Estimates, from a fitted model

For each compound: ML-estimated bulk modulus [GPa]; ML-estimated atomic volume [Å³]; ML-estimated Young modulus [GPa]
BLi$_3$N$_4$ZnZr, 100 10.51 153
CTa$_2$Zn, 220 14.03 273
C$_5$Fe$_6$La$_3$Si$_3$, 150 13.91 210
Gd3Ni6Sb5, 100 18.54 118
Ag$_6$MoS$_{17}$Si$_3$Ta$_2$, 31 21.6 42.1
O$_7$S$_6$Sm$_5$V$_3$, 120 15.61 133
Rh$_4$Si$_5$, 190 13.88 233
KMg$_2$Mn$_3$O$_8$, 110 11.82 130
Hg$_{0.15}$Bi$_{0.5}$Sb$_{0.5}$, 42 31.1 43.3
B$_3$Ni$_5$, 230 8.75 265
Cd$_2$Si, 63 21.9 83
Zr1.4Ti0.6GaLi0.44N0.44, 120 16.48 183
SrScSi4N7, 190 11.05 303
BiO$_6$ReSr$_2$, 140 14.39 134
Sm1.94Eu0.06O3, 140 15.68 154
CoPt$_2$Sb, 200 15.31 161